Estimated by a model fitted to DFT

Se on N's site next to a vacancy of Al in wurtzite AlN was studied in estimated HSE06 (remark: shallow levels aren't counted), where its transition level above valence band (-1/-2) equals 2.67 eV.

Within ML-predicted HSE06, molybdenum at a lanthanum site next to an yttrium atom occupying a lanthanum site in hexagonal La2O3 (remark: shallow levels aren't counted) is found to have a transition level above valence band (0/-1) of 4.34 eV.

Within ML-estimated HSE06, the nearest-neighbour configuration of the Be interstitial and Sn occupying one Al site in α-Al2O3 (remark: shallow levels aren't counted) is found to have a transition level above valence band (+1/-1) of 6.47 eV.

A nearest-neighbor pair of a Sn atom occupying a Si site and Br replacing an O atom in α-quartz SiO2 was studied in ML-HSE06 (remark: shallow levels aren't counted), where its position of the 0/-1 level above the VBM equals 5.55 eV.

Within ML-HSE06, a complex of cadmium replacing a scandium atom and an extra, interstitial sodium atom in bixbyite Sc2O3 (remark: shallow levels aren't counted) is found to have a thermodynamic 0/-2 level above the valence band of 5.7 eV.

Within ML-HSE06, interstitial Fe and Lu at a site normally held by Hf on neighbouring sites in monoclinic HfO2 (P21/c) (remark: shallow levels aren't counted) is found to have a +3/+2 level relative to the VBM of 1.02 eV.

A nearest-neighbor pair of rhenium at a tin site and magnesium on the tin site in rutile SnO2 (P42/mnm) was studied in ML-HSE06 (remark: shallow levels aren't counted), where its +2/+1 level, VBM-referenced equals 0.14 eV.

The As_Zn-Mn_In pair in crystalline InGaZnO4, with Ga and Zn ordered in rows was studied in surrogate HSE06 (remark: shallow levels aren't counted), where its ε(+4/+3) − E_V equals 0.01 eV.